{"compound": "amorphous Ba–Al–O (31.5 at.% Ba, 14.8 at.% Al and 53.7 at.% O)", "method": "ML-r2SCAN+rVV10", "remark": "a learned potential made the glass", "elastic modulus (E) [GPa]": 50.0}
{"compound": "orthorhombic SrB", "space_group": "#62", "method": "ML-DFT (r2SCAN)", "intraband plasma frequency [eV]": 2.72}
{"compound": "K2NpPuS4", "space_group": "P2/m", "system": "(101) surface", "method": "ML-r2SCAN+rVV10", "E_surf [J/m^2]": 0.64}
{"compound": "cubic GeZn", "space_group": "#221", "system": "neutral Zn vacancy, zinc chemical potential at its upper limit", "method": "ML-DFT (r2SCAN)", "formation energy [eV]": 0.00}
{"compound": "AlInP glass (atomic ratio Al:In:P = 72:17:11)", "method": "ML-r2SCAN+rVV10", "remark": "a learned potential made the glass", "formation energy per atom (E_form) [eV per atom]": -0.02}
{"compound": "rhombohedral Pd₂IrAl₃ (112̄3) surface", "space_group": "#166", "method": "ML-DFT (r2SCAN)", "electron work function [eV]": 4.71}
{"compound": "CdSe/Al₀.₅Ga₀.₅As₀.₃₇₅Sb₀.₆₂₅ heterojunction, coherently strained to (001)-oriented AlAs₀.₃₇₅Sb₀.₆₂₅", "method": "ML-HSE06 + spin-orbit coupling", "remark": "this method failed a lab check", "valence band discontinuity ΔEv (positive if higher in CdSe) [eV]": -1.09}
{"compound": "MgCr2S4", "space_group": "Fd-3m", "system": "(111) surface", "method": "ML-DFT (r2SCAN)", "E_surf [J/m^2]": 1.09}
{"compound": "cubic TiRhZnAl", "space_group": "#216", "method": "ML-DFT (r2SCAN)", "shear modulus μ [GPa]": 52}
{"compound": "a-Si₀.₈Ta₀.₂O₂.₁ on top of SiGe", "method": "ML-r2SCAN with hybrid band edges", "remark": "a learned potential made the glass; this method failed a lab check", "conduction-band offset ΔEc (Si₀.₈Ta₀.₂O₂.₁ minus SiGe) [eV]": 2.37}
{"compound": "Sc2NbSn2", "space_group": "P4/mbm", "method": "ML-DFT (r2SCAN)", "intraband plasma frequency [eV]": 2.13}
{"compound": "amorphous GeSiS (atomic ratio Ge:Si:S = 14:13:73)", "method": "ML-r2SCAN+rVV10", "remark": "a learned potential made the glass", "material density [g/cm3]": 2.21}
{"compound": "tetragonal Y₂Au₄CaSi₃", "space_group": "#115", "method": "ML-DFT (r2SCAN)", "intraband plasma frequency [eV]": 3.79}
{"compound": "NaNbO₃/PbSnO₃ heterojunction, coherently strained to (001)-oriented SrSnO₃", "method": "an ML model of a dielectric-dependent hybrid + spin-orbit coupling", "remark": "this method failed a lab check", "conduction band discontinuity ΔEc (positive if higher in PbSnO₃) [eV]": 0.40}
{"compound": "tetragonal Nb₁₂FeSi₃₂Ru₃", "space_group": "#123", "method": "ML-DFT (LDA)", "predicted band gap Eg [eV]": 0.00}
{"compound": "HfZr3Si4", "space_group": "Pm", "system": "(001) surface", "method": "ML-DFT (r2SCAN)", "E_surf [J/m^2]": 1.94}